ML-r2SCAN+rVV10, averaged at 300 K gives olivine-type Ca₂GeS₄ an average hole effective mass of 1.71 m₀.
ML-r2SCAN gives trigonal BaCa(SO₄)₂ [P3̄m1] an average electron effective mass of 0.73 m₀.